ML estimates for materials that may not exist (not calculations).

When Sc6RhLa5 in Cmmm is calculated with ML-DFT (r2SCAN), the C_abs/V of a small sphere in water (700–1350 nm) is 4.83 μm²/μm³. When intermetallic Ca2Al4Zn5 in Fmmm is calculated with ML-DFT (r2SCAN), the C_abs/V of a small sphere in water (700–1350 nm) is 3.99 μm²/μm³.